ML-HSE06 with spin–orbit coupling gives a GaAs1−xSbx (x = 0.5)/Si1−xGex (x = 0.8125) heterostructure, strained to GaAs (001) (remark: this method failed a lab check) an Ec(Si0.1875Ge0.8125) - Ec(GaAs0.5Sb0.5) of -0.12 eV.